Surrogate-model predictions

orthorhombic SrGd2O4(100) deposited on 4H-CdBr2(0001) by surrogate r2SCAN+rVV10 -> W_sep 0.3 J/m²